Surrogate-model predictions

When the BeO(101̄0)–Ag(001) interface is calculated with ML-predicted r²SCAN+rVV10 (remark: this method failed a lab check: a work of adhesion's change between two substrates), the work of separation is 0.58 J/m^2.
When R3̄m PdCoO₂(011̄2) on R3̄m KBiS₂(101̄4) is calculated with ML-predicted r²SCAN+rVV10 (remark: this method failed a lab check: work of separation), the work of separation is 0.78 J/m^2.
We ran ML-predicted r²SCAN+rVV10 on Fm3̄m YB₁₂(110) on R3̄m RbDyO₂(101̄4) (remark: this method failed a lab check: work of separation) and found that its work of separation is 1.41 J/m^2.
When I4/mcm Ta2Ni(110) on R-3m RbPrSe2(0001) is calculated with ML-predicted r²SCAN+rVV10 (remark: this method failed a lab check: work of separation), the work of separation is 0.57 J/m^2.